Machine-learning estimates, not calculations

compound, theory, remark, work of separation [J/m²]
PbTi3O7 (001) [P21/m] on top of Ba2PCl (10-14) [R-3m], surrogate r2SCAN+rVV10, -, 1.03
CaH2 (001) [Pnma] on top of Sm2O2S (0001) [P-3m1], surrogate r2SCAN+rVV10, -, 1.08
Mo (110)/CaZrO3 (001) (orthorhombic perovskite structure), surrogate r2SCAN+rVV10, this method failed a lab check: a work of adhesion's change between two substrates, 2
I4/mcm TiSb2(110) on Pm-3m LaPb3(110), surrogate r2SCAN+rVV10, -, 1.58
Pm-3m CoGa(110) on R-3m KLaTe2(11-20), surrogate r2SCAN+rVV10, this method failed a lab check: work of separation, 0.98
SrGa2Te4 (110) [Cccm] on top of BAs (111)B [F-43m], surrogate r2SCAN+rVV10, -, 1.06
Ir(111) on Mo-ended SrMoO3(001) (cubic perovskite structure), surrogate r2SCAN+rVV10, "this method has passed no lab check, and failed one on pairs that react", 2.8
Co (111) [Fm-3m] on top of InSb (111)B [F-43m], surrogate r2SCAN+rVV10, this method failed a lab check: work of separation, 2.32
W (111) [Im-3m] on top of NaF (100) [Fm-3m], surrogate r2SCAN+rVV10, this method failed a lab check: work of separation, 0.55
Imm2 Cu2SnTe3(121) on P63/mmc Hf(10-11), surrogate r2SCAN+rVV10, -, 2.67
SrMg (111) [Pm-3m] on top of CaF2 (111) [Fm-3m], surrogate r2SCAN+rVV10, this method failed a lab check: work of separation, 0.58
K2SnCl6 (100) [Fm-3m] on top of CaSO4 (010) [Cmcm], surrogate r2SCAN+rVV10, -, 0.4
Ir (001)/VSi2 (0001) (C40 structure), surrogate r2SCAN+rVV10, "this method has passed no lab check, and failed one on pairs that react", 5.66
Fm-3m ScSb(100) on Pm-3m MgPd(100), surrogate r2SCAN+rVV10, -, 2.21
Mo2C (101) [Pbcn] on top of Na (110) [Im-3m], surrogate r2SCAN+rVV10, -, 1.45
TaS2 (0001) [P63/mmc] on top of Rb2TeCl6 (111) [Fm-3m], surrogate r2SCAN+rVV10, this method failed a lab check: work of separation, 0.22